* largely disordered CaNi on a ZrO$_2$ substrate, with 2 O/nm² at the interface: ML-DFT (r2SCAN) (remark: a learned potential made the glass; this method failed a lab check) effective gate work function φ$_m$,eff 3.5 eV
* crystalline AlTa on amorphous ZrO2 with 2 O/nm² between them: ML-DFT (r2SCAN) (remark: a learned potential made the glass; this method failed a lab check) effective gate work function φ$_m$,eff 3.7 eV